# Output of a DFT surrogate for known or invented materials (not simulated directly)

We ran ML-HSE06 + spin-orbit coupling on In0.1875Ga0.8125As0.3125Sb0.6875/In0.125Al0.875As0.4375Sb0.5625 on InAs(001) (remark: this method failed a lab check) and found that its valence band offset Ev(first layer) − Ev(second layer) is 0.46 eV.